Estimates, from a fitted model

# ML-estimated bandgap [eV]; ML-estimated highest Raman-active frequency [cm⁻¹]; ML-estimated room-temperature thermal conductivity [W/(m K)]; ML-estimated enthalpy of formation [eV/atom]; ML-estimated static dielectric constant
Ca0.7Ba0.3Ho2PdO5: 2.50 699 1.93 -3.1 20
MnAgP: 0.64 318 2.04 -0.21 19
Gd2Zr2Se2O5: 2.42 604 2.62 -3.3 23
Fe3GaS6: 0.64 403 4.02 -0.64 16
SrZn4Te5: 1.78 203 1.07 -0.8 13
Ag0.195Na0.455Bi0.45Cl2: 2.91 271 0.383 -1.3 14
CuAl0.58Ga0.42O2: 2.92 784 5.4 -2.0 9
Ti2SrO6: 2.95 847 2.57 -3.2 40
K0.8Cs0.2ClO4: 7.90 1102 1.40 -0.74 6.0
Li1.92Na0.08CdGeS4: 3.16 441 2.64 -1.0 7.9
AgSb3PbO6: 2.51 672 1.06 -1.2 19
Ca1.9B2Cu0.1O5 (P212121): 3.81 1490 4.07 -3.1 7.7
Zn0.94Hg0.06S: 3.15 336 5.3 -1.0 9
BaSrZnWS6: 2.17 473 0.73 -1.4 14
Ba3P2.76As0.24ClO10: 6.33 1152 1.65 -3.0 8
Zr0.98Sc0.02O1.985: 5.43 735 6.3 -3.8 25
Rb2Cd(GeSe3)2: 2.17 310 0.61 -0.79 9
NaSc3Nb2Se10: 0.97 320 1.18 -1.4 19
Ba2CeNbO6: 1.93 719 1.77 -3.4 38
Yb2Cd0.25Zn0.75S4: 2.48 352 2.16 -1.8 12
Ti2In2Te2O5 (I4/mmm, tetragonal): 0.76 644 2.23 -2.0 32
Cu0.55Ga0.57Ge0.43S2: 2.47 397 2.46 -0.66 9
Sr6MgGe2I4O9: 4.33 809 1.16 -2.6 9
Co0.2Cu0.8O: 1.50 592 4.68 -0.9 11